Neural-network predictions for possibly hypothetical materials:

1. Al0.3125Ga0.6875As0.6875P0.3125/MgS heterojunction, strained to Si0.875Sn0.125 (001): ML-HSE06 + SOC (remark: this method failed a lab check) VBO (Al0.3125Ga0.6875As0.6875P0.3125 − MgS) 2.3 eV
2. In0.9375Al0.0625As0.9375Sb0.0625/GaSb heterojunction, strained to InAs (110): ML-HSE06 + SOC (remark: this method failed a lab check) VBO (In0.9375Al0.0625As0.9375Sb0.0625 − GaSb) -0.6 eV
3. MgTe/Hg0.5Zn0.5S0.3125Se0.6875 heterojunction, strained to ZnSe (110): ML-HSE06 + SOC (remark: this method failed a lab check) VBO (MgTe − Hg0.5Zn0.5S0.3125Se0.6875) 0.3 eV
4. Si0.8125Ge0.1875/Al0.25Ga0.75As0.4375P0.5Sb0.0625 heterojunction, strained to Si (110): ML-HSE06 + SOC (remark: this method failed a lab check) VBO (Si0.8125Ge0.1875 − Al0.25Ga0.75As0.4375P0.5Sb0.0625) 0.0 eV